# Learned estimates of DFT results for real and hypothetical materials (not calculations)

With ML-HSE06, we obtain for mercury(II) oxide (HgO) [P2_12_12_1] a predicted VBM–CBM gap of 2.3 eV.

Calculations on MnV2CuSi2 [P4mm] with ML-r2SCAN yield a direction-averaged coefficient of linear thermal expansion (CLTE) at room temperature of 10 10⁻⁶/K.